Machine-learning estimates, not calculations

[ML-estimated HSE06] bixbyite In2O3 (Ia-3), one Y atom in place of a host In atom immediately neighbouring S substituting for O: charge-conserving binding energy for S_O(+2) + Y_In(0) → S_O–Y_In(+2) = 0.01 eV